Estimates only: a machine-learned model predicted what each named method would give, and no value below is a calculation or measurement. Some random noise has been added.

For a layer of Cu(111) on a substrate of Zr-ended ZrB2(0001) (aluminium diboride structure) with F at a dose of 1.2e15 cm^-2 sandwiched between them (remark: this method has passed no lab check, and failed one on pairs that react), we find the ML-estimated r2SCAN+rVV10 impurity-modified work of separation to be 0.53 J/m2.
The table lists the ML-estimated r2SCAN separation energy per unit area (after relaxation, impurity kept on the side that minimizes the energy) for TiAl(101) on Ti-ended Mn5Si3-type Ti5Si3(10-11) with 6.6 H atoms per square nanometre trapped beneath the film (remark: not checked against measurements) as 2.6 J/m².
If you need the defect-pair binding energy for the first-neighbour pair formed by Y substituting for Sn and one Co atom in an interstitial position in SnO (remark: all defects neutral), ML-estimated HSE06 gives about 0.2 eV.
ML-estimated r2SCAN puts the dopant segregation energy (positive if the dopant prefers the semiconductor interior to every interface site) for an extra Zn atom between lattice sites at the interface of SiGe(001) with an overlayer of Ni3Ge (remark: an idealized interface) at about -2.2 eV.
Here the association energy (energy released on pairing, with all species neutral) for the Zr_i defect next to the Au_Ge substitutional defect in SiGe, ordered as zinc blende (the real alloy is random) is given by ML-estimated HSE06 as about 1.7 eV.
Applied to an extra W atom between lattice sites adjacent to the Co-on-Ge substitution in Ge, ML-estimated HSE06 gives the binding energy (separated minus paired, all defects neutral) as about 2.26 eV.
Within the ML-estimated HSE06 approximation, the defect binding energy (pair and separate parts all uncharged, positive means bound) for TiO2 (I41/amd) containing the Nb interstitial and a single Co atom replacing Ti as nearest neighbours takes the value 4.1 eV.
